Estimates, from a fitted model

Columns: ML-estimated bulk modulus K [GPa]; ML-estimated Debye temperature θ_D [kelvins]; ML-estimated enthalpy of formation from the elements [eV/atom]; ML-estimated T_m [K]; ML-estimated Young modulus [GPa]
Na6Nb8P5O34.59S0.41: 71 464 -2.67 1343 110
Nd2FeO2: 110 332 -2.39 1906 140
SmMn2: 67 251 -0.07 1318 80
CsGaH4: 9 161 -0.25 469 13
MnAgO2F4: 26 213 -1.45 482 27
Nd0.75La0.25B5.86: 170 704 -0.50 2916 280
Cs2Zr3OF12: 44 268 -3.83 1063 57
Mo3Sb6.3Te0.7: 110 283 -0.14 1475 160
Cr2GeO4: 130 496 -2.06 1740 170
LaPO3: 100 386 -3.23 1647 110
NaNiBrO6: 44 343 -0.55 697 65
GdRh2CO2: 160 325 -1.55 1605 140
LuGaRu2C: 170 313 -0.48 1699 200
Ir4Sb12S: 110 262 -0.41 1413 150
MnTeO3: 58 305 -1.54 1207 71
Sr2CrClO6: 50 293 -2.35 1205 50